Ca$_3$Ru on a-ZrO$_2$ by ML-r²SCAN (remark: a learned potential made the glass) => work of adhesion W$_{ad}$ for rigid separation 3.11 J/m²
NiCaTl$_2$F$_6$ [#225] by ML-r2SCAN+U => effective mass of electrons 0.76 mₑ
MgCu$_2$GeSe$_2$S$_2$ [#5], Cu-site vacancy (V$_{\mathrm{Cu}}$) by ML-HSE (remark: further charges may be stable) => acceptor level (0/1-) above E$_v$ 0.08 eV
hexagonal CsMgPO$_4$·6H$_2$O by ML-r2SCAN+rVV10 => hole mass 14.4 mₑ
Ge$_{15}$H$_{11}$IO$_4$ [#87] by ML-r2SCAN+rVV10 => effective mass of electrons 0.66 mₑ
amorphous Sr$_{20.1}$Al$_{12.4}$Ti$_{10.3}$O$_{53.2}$N$_4$ by ML-HSE (remark: a learned potential made the glass) => predicted bandgap with tail states 4.24 eV
Ir$_3$RuHf$_4$ [#139] by ML-r²SCAN => ρ(300 K) 21.5 μΩ·cm
amorphous indium-tin-germanium (13 at.% In, 10 at.% Sn and 77 at.% Ge) by ML-r2SCAN+rVV10 (remark: a learned potential made the glass) => material density 5.86 g/cm³